Predictions of a model fitted to DFT.

ML-r²SCAN with HSE06 band edges run on RhSn2/GaN(10-10) (remark: this method failed a lab check) finished: electron barrier = 1.25 eV
ML-DFT (r2SCAN) run on trigonal HgNi3O4(10-13) (space group P-3m1) finished: ionization potential = 4.87 eV
ML-DFT (r2SCAN) run on orthorhombic Mg2BiAlS5 (space group Cmc2_1) finished: static dielectric constant = 24.9
ML-DFT (r2SCAN) run on rhombohedral Bi2MgHfO6 (space group R3) finished: mean lattice thermal conductivity with one isotope of each element at 300 K by the Boltzmann equation in r2SCAN = 2.47 W/(m K)